Formula & Symmetry & Case & Method & Remark & Result \\
\hline
RuAs₂(010) (Pnnm)/KBrO₃(112̄0) (R3m) interface & - & - & ML-r2SCAN+rVV10 & this method failed a lab check & ideal work of separation 0.50 J m-2 \\
MoCa₃O₆ & P2₁/c & - & ML-DD-r2SCANH with spin-orbit coupling & - & predicted bandgap energy 4.66 eV \\
ScBaIO₆ & P312 & - & ML-DFT (r2SCAN) & - & m_h 5.5 m_0 \\
PdCo₂AlZr₈ & P1 & - & ML-DFT (r2SCAN) & - & K_0 113 GPa \\
Sn₄AuBa & F4̄3m & - & ML-DFT (r2SCAN) & - & Drude plasma frequency 4.48 eV \\
CdCrO3 & Pnma & - & ML-r2SCAN+U and HSE06 & - & static dielectric constant 42.4 \\
InP₀.₆₂₅As₀.₃₇₅/In₀.₃₇₅Al₀.₅₆₂₅Ga₀.₀₆₂₅As₀.₉₃₇₅P₀.₀₆₂₅ heterostructure (substrate: GaSb(110)) & - & - & ML-HSE06 + SOC & this method failed a lab check & band offset CBM(In₀.₃₇₅Al₀.₅₆₂₅Ga₀.₀₆₂₅As₀.₉₃₇₅P₀.₀₆₂₅) − CBM(InAs₀.₃₇₅P₀.₆₂₅) 0.30 eV \\
NbBiO₄ & I4₁/a & - & ML-DFT (r2SCAN) & - & m_h 1.25 m_0 \\
Al₈Be₄Ca & I4/mmm & - & ML-DFT-PBEsol & - & K_0 85 GPa \\
KTlO2 & R-3m & - & ML-hybrid DFT (HSE06) & - & high-frequency relative permittivity 4.20 \\
RbZr5S8 & C2/m & - & ML-DFT (r2SCAN) & - & predicted bandgap energy 0.00 eV \\
SnCa₂ & I4/mmm & - & ML-DFT (r2SCAN) & - & intrinsic resistivity at 300 K 71 μΩ cm \\
R-3m SrSn2As2(0001) on P-3m1 HfS2(0001) & - & - & ML-r2SCAN+rVV10 & this method failed a lab check & ideal work of separation 0.35 J m-2 \\
Si₀.₉Al₀.₁O₀.₄₃N₁.₀₁ on a 4H-SiC substrate & - & - & ML-r2SCAN with hybrid band edges & a learned potential made the glass; this method failed a lab check & band offset CBM(Si₀.₉Al₀.₁O₀.₄₃N₁.₀₁) − CBM(4H-SiC) 1.76 eV \\
Sn₂BiLi₃O₈ & P4₃2₁2 & (110) surface plane, from the bulk band edges & ML-DFT (r2SCAN) & - & IP 6.92 eV \\
ordered HgTe₀.₂₅S₀.₇₅ & P3m1 & - & ML-G0W0 with spin-orbit coupling & - & predicted bandgap energy 0.00 eV \\
GaYO₃ & Pnma & - & ML-DFT (r2SCAN) & - & mean κ_lat at 300 K with no phonon–isotope scattering (r2SCAN phonon BTE) 7.1 W/m-K \\
P2VBr4F2 & C2/m & - & ML-r2SCAN+rVV10 & - & m_h 8.9 m_0 \\
GeSe monolayer/CuZn(110) interface & - & - & ML-r2SCAN+rVV10 & - & unrelaxed work of separation W_sep 1.12 J m-2 \\
RbC₃O₃N₇ & Pca2₁ & - & ML-DFT (r2SCAN) & - & static dielectric constant 4.25 \\
Ta3NbMo2 & P4/mmm & (111) surface & ML-DFT (r2SCAN) & - & WF 4.31 eV \\
NbTi₃C₃N & Pm3̄m & neutral vacant N site, N-rich & ML-DFT (r2SCAN) & - & formation enthalpy 2.72 eV \\
Fm-3m Rh(100) on F-43m GaP(110) & - & - & ML-r2SCAN+rVV10 & this method failed a lab check & ideal work of separation 3.67 J m-2 \\
TaGa₃Ra₃Si₂O₁₄ & P321 & - & ML-hybrid DFT (HSE06) & - & high-frequency relative permittivity 3.21 \\